# Values estimated by a neural network for real and hypothetical materials

crystal	symmetry	case	functional	remark	result
AgO_x-inserted amorphous SiO₂/HfO₂	-	-	ML-r2SCAN	a learned potential made the glass; this method failed a lab check; the HfO2 is largely crystalline	shift in threshold voltage -0.95 V
Ag₂IF·H₂O	P2₁, #4	-	ML-HSE06	-	estimated VBM–CBM gap 2.1 eV
GdRuO₃ perovskite	-	evaluated at temperature T = 300 K	ML-r²SCAN+U	-	isotope-pure lattice thermal conductivity (LTC) 6 W/m-K
ABW-type RbAlSiO₄	-	Al(Si) defect	ML-HSE06	further charges may be stable	charge-state transition level (0/-) referenced to the VBM 1.3 eV
Li₁₀Au₃Cu₄GaV₂As₁₀	C2, #5	(101̄) surface plane	ML-r2SCAN	-	ionisation energy 3.9 eV
Be(0001) deposited on M′-fergusonite-structured YTaO₄(010)	-	-	ML-r²SCAN+rVV10	this method failed a lab check	work of interfacial separation per unit area 0.6 J/m²
YCuTeS	P2₁/c, #14	O(S) defect	ML-HSE06	further charges may be stable	charge-state transition level (+/0) referenced to the VBM 0.0 eV
Hf₆ZnSn₂	P6̄2m, #189	(112̄0) surface plane	ML-r2SCAN	-	work function φ 4.0 eV
Mg2PtAu3	R-3m	(10-17) surface	ML-r2SCAN	-	work function φ 4.3 eV
YAuSb₂	P4/nmm, #129	-	ML-HSE06 with spin-orbit coupling	-	estimated VBM–CBM gap 0.0 eV
AsSe₂	P2₁/c, #14	temperature: 300	ML-r²SCAN+rVV10	-	isotope-pure κ_ph at T = 300 K, averaged over directions (BTE, r2SCAN) 0.9 W/m-K
CaAl₂Se₄	I4/mcm, #140	(332) surface plane	ML-RPBE	-	DFT (RPBE) adsorption energy for H* 1.5 eV
Zn₅Ru₁₂Au₁₅	R3̄m, #166	(0001) surface plane	an ML model of the study of adsorption in HSE06+D4 (starting from r²SCAN's structures)	-	ΔE_ads(CO) at the HSE06-D4 level -0.6 eV
Ba2Co(SeO3)2Cl2	Pnnm	-	ML-r²SCAN+U+rVV10	-	hole effective mass m_p* 12 mₑ
cubic SrF₂(110)/cubic MgTe₂(100) heterojunction	-	-	ML-r²SCAN+rVV10 with HSE06 band edges	-	valence band discontinuity ΔE_v (positive if higher in SrF₂) -4.8 eV
Tl₂BeSnSe₄	I4̄2m, #121	(110) surface plane	ML-r²SCAN+rVV10	-	ionisation energy 4.7 eV